Compound & Space group & Functional & Refractive index along the c axis at 589 nm \\
\hline
trigonal KLiTeCl₆ & P312 & ML-r2SCAN shifted to the HSE06 gap with spin–orbit coupling & 2.1 \\
tetragonal CsPbBrCl₂ & I4/mcm & ML-r2SCAN+rVV10 shifted to the HSE06 gap & 2.1 \\
rhombohedral LaMg₃Sb₃TeF₁₆ & R3m & ML-r2SCAN+rVV10 shifted to the HSE06 gap & 1.7 \\
FrNaHfO3 & Cmcm & ML-r2SCAN shifted to the HSE06 gap & 1.9 \\